Calculated results with some random noise added

Q: What does approximate r²SCAN give for migration of the Pt interstitial in wurtzite ZnO (neutral)?
A: The barrier to migration along the (0 0 1) plane is 1 eV.

Task: estimate the approximate HSE06 result for migration of the O interstitial in 3C-SiC (neutral) (remark: r2SCAN's barrier changed by +0.33 eV from the smaller supercell to the larger, so it may not be converged in the cell's size).
Answer: energy barrier for three-dimensional migration 2.66 eV

Task: estimate the approximate HSE06 result for migration of the Ta interstitial in bixbyite Y$_{2}$O$_{3}$ (+2 charge state, unpaired electrons: 3) (remark: If the spin changes on the way, to 1 unpaired electrons, the barrier in r2SCAN could be as low as 2.12 eV; If the spin changes on the way, to 1 unpaired electrons, the barrier in HSE06 could be as low as 2.26 eV).
Answer: energy barrier for three-dimensional migration 2.21 eV

Task: estimate the approximate r²SCAN result for vacancy-mediated Cr diffusion on the Ir sublattice in fcc Ir.
Answer: energy barrier for three-dimensional migration 2.16 eV

Q: What does approximate r²SCAN give for vacancy-mediated Ga diffusion on the Ti sublattice in anatase TiO$_{2}$ (-5 charge state) (remark: The guest and the vacancy have formal charges of one sign, so they may repel, and be kept together only by the definition)?
A: The migration barrier E$_{m}$ in the [0 1 0] direction is 1.77 eV.

Task: estimate the approximate HSE06 result for Cu migration by the interstitial mechanism in HfO2 (Pca21) (polar orthorhombic, charge +2, unpaired electrons: 1).
Answer: migration barrier E$_{m}$ in the [0 0 1] direction 1.57 eV

Q: What does approximate r²SCAN give for migration of the Ni interstitial in diamond-cubic Ge (neutral)?
A: The energy barrier for three-dimensional migration is 0.04 eV.

Q: What does approximate r²SCAN give for migration of the Si interstitial in ordered crystalline InGaZnO$_{4}$ (+4 charge state) (remark: In r2SCAN a form with the displaced host atom further from the guest, or the host further rearranged, lies up to 0.4 eV below the lowest compact form)?
A: The migration barrier E$_{m}$ in the [0 1 0] direction is 1.9 eV.

Q: What does approximate HSE06 give for vacancy-mediated B diffusion on the Al sublattice in wurtzite AlN (-3 charge state)?
A: The barrier to migration along the (0 0 1) plane is 2.33 eV.

Task: estimate the approximate r²SCAN result for migration of the Ru interstitial in zinc-blende BN (+1 charge state, unpaired electrons: 1).
Answer: energy barrier for three-dimensional migration 1.93 eV

Q: What does approximate HSE06 give for migration of the Br interstitial in zinc-blende AlAs (-1 charge state)?
A: The energy barrier for three-dimensional migration is 0.27 eV.

Task: estimate the approximate r²SCAN result for N migration by the interstitial mechanism in Al2O3 (R-3c) (corundum, charge -3).
Answer: energy barrier for three-dimensional migration 2.95 eV

Q: What does approximate r²SCAN give for vacancy-mediated N diffusion on the O sublattice in zircon-type ZrSiO$_{4}$ (-1 charge state) (remark: At the highest saddle the closed shell isn't the lowest electronic state)?
A: The energy barrier for three-dimensional migration is 3.76 eV.

Task: estimate the approximate r²SCAN result for vacancy-mediated Li diffusion on the Mg sublattice in rock-salt MgO (-3 charge state) (remark: The guest and the vacancy have formal charges of one sign, so they may repel, and be kept together only by the definition).
Answer: energy barrier for three-dimensional migration 1.4 eV

Task: estimate the approximate r²SCAN result for vacancy-mediated Cl diffusion on the O sublattice in wurtzite BeO (+1 charge state) (remark: At the highest saddle the closed shell isn't the lowest electronic state).
Answer: barrier to migration along the (0 0 1) plane 5.11 eV

Q: What does approximate HSE06 give for Zr migration by the interstitial mechanism in ZnSe (F-43m) (zinc-blende, charge +1, unpaired electrons: 3) (remark: The search reached its limit of time before it had tried every likely hop, so a lower path is likelier than usual; If the spin changes on the way, to 1 unpaired electrons, the barrier in r2SCAN could be as low as 0.78 eV)?
A: The energy barrier for three-dimensional migration is 2.16 eV.